{"formula": "DyCuSi(10-11) surface", "sg": "P63/mmc, No. 194", "xc": "ML-RPBE", "adsorption energy of N by RPBE [eV]": -0.98}
{"formula": "(B2O3)0.562(SiO2)0.438 glass", "xc": "ML-r2SCAN", "remark": "a learned potential made the glass", "static dielectric constant": 3.64}
{"formula": "I-42m Cu2ZnSiTe4(001) on P21/m V2O5(001)", "xc": "ML-r²SCAN+rVV10 with HSE06 band edges", "valence offset (film less substrate) [eV]": 2.33}
{"formula": "AuFe2(1 1 0) surface", "sg": "Fm-3m, No. 225", "xc": "ML-r2SCAN", "work function [eV]": 4.62}
{"formula": "HfTe(1 0 0) surface", "sg": "Fm-3m, No. 225", "xc": "an ML model of the study of adsorption in HSE06+D4 (starting from r²SCAN's structures)", "adsorption energy of H by HSE06+D4 [eV]": -0.41}
{"formula": "Ge38Sb27Te26Se9 glass (at.%)", "xc": "ML-r²SCAN with HSE06's shift", "remark": "a learned potential made the glass; this method failed a lab check", "predicted Tauc gap [eV]": 0.34}
{"formula": "BaK2RuF8", "sg": "C2/m, No. 12", "xc": "ML-r2SCAN", "remark": "without LO-TO splitting", "highest zone-center phonon frequency [cm⁻¹]": 585}
{"formula": "ZnUO4", "sg": "Pc", "xc": "ML-r2SCAN", "mean electron effective mass [electron masses]": 16.3}
{"formula": "W7Si3(10-12) surface", "sg": "P63/mmc, No. 194", "xc": "ML-r2SCAN", "surface energy [J/m²]": 2.73}
{"formula": "HgTa2O6(2 0 1) surface", "sg": "C2/m, No. 12", "xc": "ML-r²SCAN+rVV10", "ionization potential [eV]": 7.64}
{"formula": "Mg4Tl2SbH4Br7", "sg": "P21", "xc": "ML-r²SCAN+rVV10", "hole mass [m_e]": 1.52}
{"formula": "2L-ZrSiTe4", "xc": "ML-r²SCAN+rVV10", "remark": "this method failed a lab check", "work of separation [J/m²]": 0.338}
{"formula": "Pb2RhHfO6(1 1 1) surface", "sg": "C2/m, No. 12", "xc": "ML-r2SCAN", "work function [eV]": 5.13}
{"formula": "Ni6Ge5Ti", "sg": "Immm", "xc": "ML-r2SCAN", "plasma frequency [eV]": 3.93}
{"formula": "Si0.49La0.28Ta0.23O1.412N0.375 glass", "xc": "an ML model of a learned potential", "density [g/cm³]": 5.13}
{"formula": "(WO3)0.93(Al2O3)0.07 glass", "xc": "ML-r²SCAN+rVV10", "remark": "a learned potential made the glass", "Young's modulus [GPa]": 38.4}